Estimates for ideal, clean interfaces

compound; theory; work per unit area to separate the interface into two free surfaces [J m⁻²]
tetragonal CsN₃(110) covered by tetragonal ZrO₂(100); ML-r²SCAN+rVV10; 0.37
cubic Yb(111) covered by tetragonal TaAs(101); ML-r²SCAN+rVV10; 2.78